Machine-learning estimates, not calculations

Compound	Method	Remark	Work of separation [J/m²]
La (111)/molybdenum disilicide-type MoSi₂ (110)	ML-predicted r2SCAN+rVV10	this method has passed no lab check, and failed one on pairs that react	2.7